Estimated by a model fitted to DFT

crystal, space group, system, functional, result
ceria (CeO2), -, nearest-neighbor Si_Ce–Be_Ce pair, ML-predicted HSE06, binding energy (positive if they attract) (Be_Ce(-2) + Si_Ce(0) → Be_Ce–Si_Ce(-2)) 0.56 eV
monoclinic zirconia, "P2_1/c, monoclinic", nearest-neighbor Sb_Zr–P_Zr pair, ML-predicted HSE06, binding energy (positive if they attract) (P_Zr(-3) + Sb_Zr(-1) → P_Zr–Sb_Zr(-4)) 0.02 eV
wurtzite AlN, P63mc, Fe on Al's site next to Fe on Al's site, surrogate HSE06, binding energy (positive if they attract) (Fermi level at the conduction band's bottom) -0.31 eV
bixbyite indium oxide, "Ia-3, cubic", nearest-neighbor V_In–P_In pair, ML-predicted HSE06, binding energy (positive if they attract) (P_In(+2) + v_In(-3) → P_In–v_In(-1)) 2.83 eV
theta-alumina, "C2/m, monoclinic", nearest-neighbor Mo_Al–Ag_Al pair, surrogate HSE06, binding energy (positive if they attract) (between neutral defects) 4.15 eV
4H-silicon carbide, -, nearest-neighbor Mg_Si–Br_Si pair, ML-HSE06, binding energy (positive if they attract) (Br_Si(+2) + Mg_Si(-1) → Br_Si–Mg_Si(+1)) 2.33 eV
rutile tin dioxide, "P4_2/mnm, tetragonal", nearest-neighbor La_Sn–C_Sn pair, ML-estimated HSE06, binding energy (positive if they attract) (C_Sn(+1) + La_Sn(0) → C_Sn–La_Sn(+1)) 1.7 eV
β-Si3N4, P63/m, interstitial Cr next to interstitial H, ML-predicted HSE06, binding energy (positive if they attract) (Cr_i(0) + H_i(+1) → Cr_i–H_i(+1)) 1.42 eV
monoclinic hafnium oxide, -, nearest-neighbor Fe_i–V_Hf pair, ML-estimated HSE06, binding energy (positive if they attract) (v_Hf(0) + Fe_i(+3) → v_Hf–Fe_i(+3)) 2.56 eV
2H-WS2, P63/mmc, I on S's site next to Mg on W's site, estimated HSE06, binding energy (positive if they attract) (I_S(+1) + Mg_W(-1) → I_S–Mg_W(0)) 1.06 eV
zinc-blende InP, F-43m, C on P's site next to In on P's site, ML-predicted HSE06, binding energy (positive if they attract) (between neutral defects) 1.27 eV
C-type scandium oxide, -, nearest-neighbor Ti_Sc–C_O pair, ML-predicted HSE06, binding energy (positive if they attract) (C_O(-2) + Ti_Sc(+1) → C_O–Ti_Sc(-1)) 1.75 eV